| crystal | theory | remark | electron barrier from the first layer into the second [eV] |
|---|---|---|---|
| NaTaO<sub>3</sub>/AgSbO<sub>3</sub> interface, (001) orientation, at the in-plane lattice constant of SrSnO<sub>3</sub> | an ML model of a dielectric-dependent hybrid + SOC | this method failed a lab check | -2.3 |
| Sr0.5Ca0.5Hf0.75Sn0.25O3/Ba0.5Ca0.5ZrO3 on BaSnO3(001) | an ML model of a dielectric-dependent hybrid + SOC | this method failed a lab check | -0.8 |
| β-Al0.75Ga1.25O3/β-Al1.5Ga0.5O3 on β-Al0.25Ga1.75O3(−201) | an ML model of a dielectric-dependent hybrid + SOC | this method failed a lab check | 0.6 |
| β-(Al<sub>x</sub>Ga<sub>1−x</sub>)<sub>2</sub>O<sub>3</sub> (x = 0.375)/β-(In<sub>x</sub>Ga<sub>1−x</sub>)<sub>2</sub>O<sub>3</sub> (x = 0.25) interface, (−201) orientation, at the in-plane lattice constant of β-Ga<sub>2</sub>O<sub>3</sub> | an ML model of a dielectric-dependent hybrid + SOC | this method failed a lab check | -0.8 |
| β-(In<sub>x</sub>Ga<sub>1−x</sub>)<sub>2</sub>O<sub>3</sub> (x = 0.25)/β-Al<sub>0.5</sub>In<sub>0.25</sub>Ga<sub>1.25</sub>O<sub>3</sub> interface, (001) orientation, at the in-plane lattice constant of β-Ga<sub>2</sub>O<sub>3</sub> | an ML model of a dielectric-dependent hybrid + SOC | this method failed a lab check | 0.5 |
| BaTi<sub>x</sub>Ge<sub>1−x</sub>O<sub>3</sub> (x = 0.5)/SrTi<sub>x</sub>Ge<sub>1−x</sub>O<sub>3</sub> (x = 0.25) interface, (001) orientation, at the in-plane lattice constant of K<sub>0.5</sub>Ag<sub>0.5</sub>TaO<sub>3</sub> | an ML model of a dielectric-dependent hybrid + SOC | this method failed a lab check | -0.3 |
| Ca0.5Pb0.5Zr0.5Ge0.5O3/CaSn0.5Ge0.5O3 on SrTiO3(001) | an ML model of a dielectric-dependent hybrid + SOC | this method failed a lab check | -1.5 |
| La<sub>0.5</sub>Bi<sub>0.5</sub>Al<sub>0.5</sub>Sc<sub>0.5</sub>O<sub>3</sub>/KNbO<sub>3</sub> interface, (001) orientation, at the in-plane lattice constant of BiSc<sub>0.5</sub>In<sub>0.5</sub>O<sub>3</sub> | an ML model of a dielectric-dependent hybrid + SOC | this method failed a lab check | -1.5 |